Estimates only: a machine-learned model predicted what each named method would give, and no value below is a calculation or measurement. Some random noise has been added.

Going by ML-estimated r2SCAN, the energy of segregation (dopant at the optimal interface site minus dopant in the semiconductor) for the Nb (bcc)/SiGe(110) interface with Nb at an interstitial site (remark: an idealized interface) should be about -2.59 eV.
The ML-estimated r2SCAN data give the segregation energy per dopant atom for Se occupying one Si site at the plane of contact between Ta2B and Si(001) (remark: an idealized interface) as -1.66 eV.
For the segregation energy (energy change on moving the dopant from inside the semiconductor to its most stable interface site) of an interface between TaCr2 and Si(111) containing a substitutional As atom (remark: an idealized interface), ML-estimated r2SCAN yields -1.0 eV.
In the case of the Cr interstitial at the interface between La5Si3 and Si(001) (remark: an idealized interface), the interface segregation energy (lowest-energy interface site minus semiconductor bulk site) from ML-estimated r2SCAN is about -1.42 eV.
[ML-estimated r2SCAN] The segregation energy per atom (most stable interface position minus a position inside the semiconductor) for interstitial Al at the junction of HfGe2 (C49) and Si(110) (remark: an idealized interface) is about -2.52 eV.
In the ML-estimated r2SCAN description of interstitial Cr at the YZn3/Si(110) interface (remark: an idealized interface), the segregation energy (energy change on moving the dopant from inside the semiconductor to its most stable interface site) is -1.3 eV.
Going by ML-estimated r2SCAN, the interface segregation energy (lowest-energy interface site minus semiconductor bulk site) for the O_i defect at the Pt2Ge/Si(111) interface (remark: an idealized interface) should be about -0.7 eV.
According to ML-estimated r2SCAN, the bulk-to-interface transfer energy (dopant energy at the best interface site minus that in the semiconductor) for As at a site normally held by Si at the boundary between Si(001) and a film of amorphous Ta0.7La0.3O2.2 (remark: an idealized interface; a learned potential made the glass) equals -0.50 eV.
Turning to B on a host lattice site where Ti2In5 (relaxed from COD 7222709) meets Si(111) (remark: an idealized interface), the ML-estimated r2SCAN best-site segregation energy (interface minus semiconductor interior) amounts to -1.3 eV.
ML-estimated r2SCAN predicts the interfacial segregation energy for a single Sb atom replacing Si at the interface of Si(111) with an overlayer of Ti2Ga3 (relaxed from COD 1522704) (remark: an idealized interface) to be about -0.8 eV.
When a single C atom replacing Si at the boundary between Si(001) and a film of Ti5Sn3 (remark: an idealized interface) is treated with ML-estimated r2SCAN, the segregation energy (energy change on moving the dopant from inside the semiconductor to its most stable interface site) is -1.2 eV.
For an interface between CoSi2 and Si(111) containing the O interstitial (remark: an idealized interface), the ML-estimated r2SCAN segregation energy (best interface site versus semiconductor bulk, negative values favour pile-up) is -0.5 eV.
The interface segregation energy (referenced to the dopant inside the semiconductor, negative if the best interface site attracts it) that ML-estimated r2SCAN assigns to Ga substituting for Ge at the interface of Ge(001) with an overlayer of amorphous TiO2 (remark: an idealized interface; a learned potential made the glass) is -0.28 eV.
This section concerns the Mn_i defect at an interface site in the Cr3Si (A15)/Si(110) stack (remark: an idealized interface), whose segregation energy (minimum dopant energy over interface sites minus its energy within the semiconductor) in ML-estimated r2SCAN is -2.6 eV.
Going by ML-estimated r2SCAN, the energy of segregation (dopant at the optimal interface site minus dopant in the semiconductor) for one Fe atom in an interstitial position at the boundary between Ge(001) and a film of LaGa2 (remark: an idealized interface) should be -1.96 eV.
